Estimated by a model fitted to DFT

## film of R-3m PtTe(0001) on Pnma YF3(101)
ML-r2SCAN+rVV10 results
remark: this method failed a lab check: work of separation
ideal work of separation: 0.28 J/m2

## Fe(110) bonded to rhombohedral MoB2-structured MoB2(10−14)
ML-r2SCAN+rVV10 results
remark: this method has passed no lab check, and failed one on pairs that react
ideal work of separation: 4.49 J/m2

## film of Immm CsS(011) on P63/mmc BaAgSb(0001)
ML-r2SCAN+rVV10 results
ideal work of separation: 0.61 J/m2

## film of Fm-3m YH2(111) on R-3m RbNdS2(10-11)
ML-r2SCAN+rVV10 results
remark: this method failed a lab check: work of separation
ideal work of separation: 0.49 J/m2

## film of P63/mmc NbSe2(0001) on R-3 CaSnO3(0001)
ML-r2SCAN+rVV10 results
remark: this method failed a lab check: work of separation
ideal work of separation: 0.49 J/m2

## P63mc Ru7B3(10-10) on P-3m1 Ta2C(01-11)
ML-r2SCAN+rVV10 results
ideal work of separation: 5.2 J/m2

## Pm-3m ZrRh3(111) on P-4m2 AlGaAs2(100) [zincblende (110)]
ML-r2SCAN+rVV10 results
remark: this method failed a lab check: work of separation
ideal work of separation: 2.82 J/m2

## film of P63/mmc Nb2GaC(0001) on Pm-3m HoTl(100)
ML-r2SCAN+rVV10 results
ideal work of separation: 3.5 J/m2

## film of Fm-3m InTe(111) on C2/c Pd5B2(201)
ML-r2SCAN+rVV10 results
ideal work of separation: 2.19 J/m2

## film of Fm-3m Rh(100) on I4/mcm Mo2B(001)
ML-r2SCAN+rVV10 results
ideal work of separation: 6.2 J/m2

## film of Im-3m Nb(110) on I-42d CuAlS2(101)
ML-r2SCAN+rVV10 results
remark: this method failed a lab check: work of separation
ideal work of separation: 2.26 J/m2

## film of P63/mcm Ti5Si3(0001) on Fm-3m HoS(100)
ML-r2SCAN+rVV10 results
ideal work of separation: 1.97 J/m2

## film of Ibam Ti6Ge5(010) on Pm-3m TmAu(100)
ML-r2SCAN+rVV10 results
ideal work of separation: 2.86 J/m2

## film of Pm-3m FeRh(100) on P-3m1 PdTe2(0001)
ML-r2SCAN+rVV10 results
ideal work of separation: 2.44 J/m2

## Im-3m V(100) on Fm-3m SrS(100)
ML-r2SCAN+rVV10 results
remark: this method failed a lab check: work of separation
ideal work of separation: 1.07 J/m2

## film of Pm-3m YPt3(100) on P42/mnm IrO2(110)
ML-r2SCAN+rVV10 results
ideal work of separation: 3.33 J/m2